Estimated by a model fitted to DFT

{"compound": "bixbyite Sc2O3", "system": "Ba_Sc-Be_Sc complex", "method": "estimated HSE06", "binding energy of the neutral pair [eV]": 1.79}